Estimated by a model fitted to DFT

With ML-predicted DFT-HSE06, we obtain for a pair made of a P-for-Ga substitution and a N interstitial in GaN (remark: shallow levels aren't counted) a trap level Et − Ev (2+/+) of 0.87 eV.
Calculations on a pair made of the Zn vacancy and Co in an interstitial position in ZnO with surrogate DFT-HSE06 yield a binding energy (positive = bound) for EF at midgap of 3.8 eV.
With ML-estimated DFT-HSE06, we obtain for a pair made of N in an interstitial position and vanadium in an interstitial position in baddeleyite-type HfO2 (remark: shallow levels aren't counted) a trap level Et − Ev (+/0) of 2.81 eV.
With surrogate DFT-HSE06, we obtain for a pair made of Co in an interstitial position and Ni in an interstitial position in Si (remark: shallow levels aren't counted) a donor ionization energy (+/0) of 0.12 eV.
Calculations on a pair made of a B-for-Ga substitution and a Mn-for-Ga substitution in GaAs with ML-DFT-HSE06 (remark: shallow levels aren't counted) yield a trap level Et − Ev (+/0) of 0.1 eV.
Calculations on Cu on Ga's site next to Zr on Ga's site in β-Ga2O3 (C2/m) with ML-DFT-HSE06 yield a binding energy (positive = bound) for Fermi level at the host's own trapped hole's level of -0.18 eV.
Calculations on Ba on Al's site next to interstitial C in rhombohedral LaAlO3 (R-3c) with estimated DFT-HSE06 yield a binding energy (positive = bound) for Ba_Al⁰ + C_i⁴⁺ ⇌ (Ba_Al–C_i)⁴⁺ of 0.76 eV.
With ML-predicted DFT-HSE06, we obtain for Hf on Al's site next to Mn on Al's site in theta-Al2O3 (C2/m) a binding energy (positive = bound) for EF at the VBM of -0.95 eV.
Calculations on Si on La's site next to Ti on La's site in hexagonal La2O3 (P-3m1) with surrogate DFT-HSE06 (remark: shallow levels aren't counted) yield a trap level Et − Ev (2+/+) of 3.89 eV.
Calculations on Pd migration by the vacancy mechanism in TiC (Fm-3m) (rock-salt, on C's site, paired with a vacancy of C) with ML-estimated DFT-r2SCAN yield a migration barrier of 4.45 eV.
Calculations on a pair made of a Ca-for-In substitution and H in an interstitial position in bixbyite In2O3 (Ia-3) with ML-DFT-HSE06 yield a binding energy (positive = bound) for EF at the CBM of 0.74 eV.
Calculations on a pair made of an Y-for-Ga substitution and F in an interstitial position in ZnGaInO4 (P2/m) (modeled as an ordered alloy) with ML-predicted DFT-HSE06 (remark: shallow levels aren't counted) yield an acceptor ionization energy (0/-) of 0.91 eV.
With ML-predicted DFT-HSE06, we obtain for a pair made of a Si-for-Ti substitution and a W-for-Ti substitution in rutile TiO2 a binding energy (positive = bound) for Si_Ti⁰ + W_Ti²⁺ ⇌ (Si_Ti–W_Ti)²⁺ of 0.19 eV.
With surrogate DFT-HSE06, we obtain for a pair made of an I-for-O substitution and a Zr-for-Si substitution in sinoite (Si2N2O) a binding energy (positive = bound) for I_O⁻ + Zr_Si⁰ ⇌ (I_O–Zr_Si)⁻ of 1.3 eV.
With surrogate DFT-r2SCAN, we obtain for diffusion of Si-site Nb via Si vacancies in 3C-SiC (charge state +1) a migration barrier of 6 eV.
With ML-predicted DFT-HSE06, we obtain for a pair made of a Ga-for-Si substitution and a Ge-for-Zr substitution in zircon-type ZrSiO4 (remark: shallow levels aren't counted) a trap level Et − Ev (-/3-) of 5.02 eV.